| Compound | Functional | Interface energy [J/m²] |
|---|---|---|
| LaSe on Ge(110) | ML-r2SCAN meta-GGA | 0.64 |
| Ti3Cu4 on Ge(001) | ML-r2SCAN meta-GGA | -0.31 |
| NbB2 on diamond(110) | ML-r2SCAN meta-GGA | 4.19 |
| LaSn3 on an InP(100) substrate | ML-r2SCAN meta-GGA | -0.02 |
| ZrSi on an AlGaN2(0001) substrate | ML-r2SCAN meta-GGA | 0.87 |
| W on a CdS(10-10) substrate | ML-r2SCAN meta-GGA | 1.57 |
| ZrSi2 on InGaAs2(001) | ML-r2SCAN meta-GGA | -0.10 |
| YIn on a F-terminated diamond(100) substrate | ML-r2SCAN meta-GGA | -3.07 |
| Y5Sn3 on GaN(10-10) | ML-r2SCAN meta-GGA | 0.04 |
| MoNi3 on GaN(000-1) | ML-r2SCAN meta-GGA | 2.13 |
| Mo3P on an AlGaAs2(001) substrate | ML-r2SCAN meta-GGA | 1.18 |
| LaNi3 on InAs(001) | ML-r2SCAN meta-GGA | -1.10 |